Approximate values from a learned model for materials that may not exist (not calculations):

crystal	space group	system	theory	remark	result
Ru₃K₂Se₆	C2/c, no. 15	-	ML-HSE06 hybrid DFT	-	predicted VBM–CBM gap 1.07 eV
Ga₀.₁₈₇₅Al₀.₈₁₂₅P/AlP heterostructure, pseudomorphic on Si₀.₅Ge₀.₅(001)	-	-	ML-HSE06+SOC	this method failed a lab check	conduction band discontinuity ΔE_c (positive if higher in AlP) -0.09 eV
monolayer ZrSe2 on Ag(111)	-	-	ML-r²SCAN+rVV10	-	unrelaxed work of separation W_sep 0.84 J/m²
niobium pyrophosphate (NbP₂O₇)	P2₁, no. 4	(10-1) surface, from the bulk band edges	ML-r²SCAN+U	-	ionization potential (IP) 6.23 eV
Ga₂AgAsSe₂	I-4m2, no. 119	-	ML-r2SCAN meta-GGA	-	ε_elec from r2SCAN 9.6
KZnCl3	C2/m	-	ML-r²SCAN+rVV10	-	electron band mass 0.47 m_0
Cd(0001)/orthorhombic perovskite-type YAlO₃(100) stack	-	-	ML-r²SCAN+rVV10 with HSE06 band edges	-	electron injection barrier 3.03 eV
AuPd₂Sr₂	Immm, no. 71	-	ML-r2SCAN meta-GGA	-	elastic shear modulus 24.4 GPa
crystalline Zr3NbC4 on amorphous HfO2 with 4.5 O/nm² between them	-	-	ML-r2SCAN meta-GGA	a learned potential made the glass; this method failed a lab check	effective metal work function 3.56 eV
Bi₄Sc₅Se	I4/mmm, no. 139	(110) surface	ML-r²SCAN+rVV10	-	E_vac − E_F 3.91 eV
ScGeBO₅	C2/c, no. 15	-	ML-r2SCAN meta-GGA	-	bulk elastic modulus 202 GPa
Ag₂Na₄AsP	Amm2, no. 38	(100) surface, from the bulk band edges	ML-r²SCAN+rVV10	-	ionization potential (IP) 2.81 eV